Q: What does ML-r2SCAN+U give for Ni2O(PO4) [I41/amd]?
A: The largest frequency gap in the phonon band structure is 267 1/cm.

Q: What does ML-r²SCAN give for BaMg₂F₆ [P-31m]?
A: The largest frequency gap in the phonon band structure is 14 1/cm.